Surrogate-model predictions

Crystal; Method; Remark; Work of separation [J m⁻²]
TbHg(110)/Ca2Si(011) interface; estimated r2SCAN+rVV10; this method failed a lab check: work of separation; 1.5
SrMg2N2(0001)/InS(101) interface; estimated r2SCAN+rVV10; -; 1.17
LaPd3(111)/Ba3As2O8(0001) interface; estimated r2SCAN+rVV10; this method failed a lab check: work of separation; 1.19
Ga(111)/TiRu(110) interface; estimated r2SCAN+rVV10; -; 3.42
YGe(010)/Y2BiO2(001) interface; estimated r2SCAN+rVV10; -; 2.07
ZrH2(101)/CdAs2O6(10-11) interface; estimated r2SCAN+rVV10; this method failed a lab check: work of separation; 2.4
CuPd(110) on HfO2(001) (tetragonal zirconia structure); estimated r2SCAN+rVV10; this method failed a lab check: a work of adhesion's change between two substrates; 1.21
CoB(001)/ZrTe(10-11) interface; estimated r2SCAN+rVV10; -; 3.53
MgSc2S4(100)/Cu3NbS4(100) interface; estimated r2SCAN+rVV10; -; 0.59
ZrN(100)/Bi2Te3(0001) interface; estimated r2SCAN+rVV10; this method failed a lab check: work of separation; 0.95
SnS(100)/Ag2BaS2(10-11) interface; estimated r2SCAN+rVV10; -; 0.46
Ti2GaN(0001)/Ta2C(10-10) interface; estimated r2SCAN+rVV10; -; 7.57
Ca(110)/Pd5B2(100) interface; estimated r2SCAN+rVV10; -; 2.64
C2/m NbAs2(20-1) on Fm-3m LuN(100); estimated r2SCAN+rVV10; this method failed a lab check: work of separation; 1.31
Ti5Al2C3(0001)/FeBO3(0001) interface; estimated r2SCAN+rVV10; this method failed a lab check: work of separation; 3.52
CuAu3(111)/HoAs(100) interface; estimated r2SCAN+rVV10; -; 1.63
Ta5N6(0001)/YFeO3(110) interface; estimated r2SCAN+rVV10; this method failed a lab check: work of separation; 3.38
film of Sb(0001) on Sn-terminated Zr2SnC(0001); estimated r2SCAN+rVV10; this method has passed no lab check, and failed one on pairs that react; 0.81
Ni3Si(110)/wurtzite CuI(11-20) interface; estimated r2SCAN+rVV10; this method failed a lab check: work of separation; 1.72
Fm-3m CoSi2(111) on F-43m GaN(100); estimated r2SCAN+rVV10; this method failed a lab check: work of separation; 3.82
SrPd2(100)/ZnAl2O4(110) interface; estimated r2SCAN+rVV10; this method failed a lab check: work of separation; 1.48
ScPt3(111)/AgScO2(0001) interface; estimated r2SCAN+rVV10; this method failed a lab check: work of separation; 2.72
δ-NbN(100)/PtO2(100) interface; estimated r2SCAN+rVV10; this method failed a lab check: work of separation; 3.99
BiO2(100)/Si3Ge(112) [diamond structure (110)] interface; estimated r2SCAN+rVV10; -; 2.24
Nb3S4(11-20)/TaB(001) interface; estimated r2SCAN+rVV10; -; 2.83
CuInTe2(103)/AgAlO2(10-10) interface; estimated r2SCAN+rVV10; -; 0.5
Cu(110)/FeSn(10-10) interface; estimated r2SCAN+rVV10; -; 2.43
Er(10-10)/ZrTe3(001) interface; estimated r2SCAN+rVV10; -; 2.16
Sr(111) on Li3PO4(010) (lithiophosphate structure); estimated r2SCAN+rVV10; this method failed a lab check: a work of adhesion's change between two substrates; 0.44
Pna21 CdP2(100) on P-3m1 AgScSe2(10-12); estimated r2SCAN+rVV10; -; 0.67
NbSi2(10-10)/HfGeTe4(010) interface; estimated r2SCAN+rVV10; this method failed a lab check: work of separation; 1.11
Ta2Ni(110)/NbIr(101) interface; estimated r2SCAN+rVV10; -; 5.14